Surrogate-model predictions

When TiC (100) on a LaCuO3 (11-20) substrate is calculated with ML-estimated r²SCAN+rVV10, the ideal work of separation is 2.7 J m-2.

We ran ML-estimated r²SCAN+rVV10 on P6/mmm LaCu2(10-11) on P4/mmm MnPd(110) and found that its ideal work of separation is 2.58 J m-2.